| Crystal | Space group | Case | Method | Remark | Result |
|---|---|---|---|---|---|
| Td-MoTe2/1L gallium selenide contact | - | - | ML-r2SCAN+rVV10 with HSE06 band edges | this method failed a lab check | Schottky barrier Φn 1.35 eV |
| Ca3GaO12 | P3m1 | neutral Ca vacancy, calcium chemical potential at its upper limit | ML-DFT (r2SCAN) | - | ΔEf 7.89 eV |
| Sr11GeV24O72 | Pm | (121) surface | ML-DFT (r2SCAN) | - | γ_surf 0.53 J m-2 |
| (H3O)Br·H2O | P21/c | - | ML-r2SCAN+rVV10 | - | me* 0.41 m_e |
| cubic lanthanum oxide (110)/hexagonal molybdenum ditelluride (0001) junction | - | - | ML-r2SCAN+rVV10 with HSE06 band edges | - | band offset VBM(La2O3) − VBM(MoTe2) -0.61 eV |
| ScNiSb | F-43m | Sn replacing Sb, at the defect's most favorable μ limit | ML-r2SCAN with HSE06 band edges | further charges may be stable | defect formation energy with EF halfway between the VBM and CBM -0.27 eV |
| Rh | - | dilute solid solution of tungsten | ML-DFT (r2SCAN) | - | solution enthalpy referenced to the pure solute element -1.14 eV |
| Zr2InN (0001) deposited on strontium titanate (100) | - | - | ML-r2SCAN+rVV10 with HSE06 band edges | this method failed a lab check | Schottky barrier Φn 0.09 eV |
| a-SiO2-Al2O3-TiO2 (molar ratio 83.4:7:9.6) | - | - | ML-DFT (r2SCAN) | a learned potential made the glass | static dielectric constant ε0 4.60 |
| monolayer WSSe (S side down) on Ca2N | - | - | ML-r2SCAN+rVV10 | - | unrelaxed W_sep 1.66 J m-2 |
| SrZrO3/Ba0.5Sr0.5ZrO3 on SrTiO3(001) | - | - | an ML model of a dielectric-dependent hybrid + SOC | this method failed a lab check | band offset VBM(SrZrO3) − VBM(Ba0.5Sr0.5ZrO3) -0.02 eV |
| Ti6VMn2 | C2/m | - | ML-DFT (r2SCAN) | - | intraband plasma frequency 2.77 eV |
| Tb3InO6 | R-3 | (11-20) slab | ML-DFT (r2SCAN) | 4f levels left out | VBM depth below vacuum 4.80 eV |
| HfTa11Si24 | C2 | (021) surface | ML-DFT (r2SCAN) | - | γ_surf 2.20 J m-2 |
| LiUF5 | I41/a | (114) surface, from the bulk band edges | ML-r2SCAN+U | - | VBM depth below vacuum 6.64 eV |
| Li3Sc(GaO3)2 | P21/c | - | ML-r2SCAN+U | - | G 67 GPa |
| CsLaS2 | R-3m | Ba replacing Cs, at the defect's most favorable μ limit | ML-r2SCAN+rVV10 with HSE06 band edges | further charges may be stable | defect formation energy with EF halfway between the VBM and CBM -0.72 eV |
| amorphous Rh68B32 at 2.777 g/cm³ | - | - | ML-r2SCAN+rVV10 | a learned potential made the glass | tensile modulus 221 GPa |
| W | Im-3m | dilute Si solute | ML-DFT (r2SCAN) | - | solution enthalpy referenced to the pure solute element 0.53 eV |
| Fr2Y2SeS3 | P3m1 | - | ML-r2SCAN+rVV10 | - | me* 0.52 m_e |
| TaSnN2 | P63/mmc | (10-12) slab | ML-DFT (r2SCAN) | - | work function φ 4.23 eV |
| SiO2 | P42/mnm | neutral O vacancy, O-rich | ML-r2SCANh | - | ΔEf 7.05 eV |
| KInGe2P4 | I-4 | - | ML-DFT (r2SCAN) | - | G 24.7 GPa |
| In0.125Al0.4375Ga0.4375As/Hg0.5625Zn0.25Mg0.1875S on MgS0.3125Se0.6875(001) | - | - | ML-HSE06 + SOC | this method failed a lab check | band offset VBM(In0.125Al0.4375Ga0.4375As) − VBM(Hg0.5625Zn0.25Mg0.1875S) 0.86 eV |
| GaZr on amorphous ZrO2 | - | - | ML-DFT (r2SCAN) | a learned potential made the glass; this method failed a lab check | Φm,eff 3.81 eV |
| Zn2SnP2Te | R3m | (10-14) slab | ML-r2SCAN+rVV10 | - | γ_surf 0.71 J m-2 |
| PtGa2 on ZnS(110) | - | - | ML-DFT (r2SCAN) | - | interfacial energy γ 0.97 J m-2 |
| InGaO3 (10-12)/lithium peroxide (11-20) junction | - | - | ML-r2SCAN+rVV10 | this method failed a lab check | work of separation per unit area 1.70 J m-2 |
| TlCo4O4 | I4/m | (101) surface | ML-DFT (PBEsol) | - | work function φ 4.08 eV |
| CaAuAl4Ge2 | I4 | - | ML-DFT (r2SCAN) | - | bulk modulus B0 78 GPa |
| BaAuFe4 | Cmcm | (131) slab | ML-DFT (r2SCAN) | - | work function φ 3.08 eV |
| TiV2AuN | P4/mmm | - | ML-DFT (r2SCAN) | - | intraband plasma frequency 1.95 eV |